Machine-learning estimates, not calculations

[ML-estimated HSE06] alpha-quartz SiO2, 1NN complex of the P-on-Si substitution with an extra Li atom between lattice sites: equilibrium binding energy at mid-gap = -1.33 eV